## tetragonal intermetallic La3Au2In (P4/mmm, no. 123)
ML-DFT-r2SCAN results
width of the photon-energy range with hyperbolic dispersion: 0.00 eV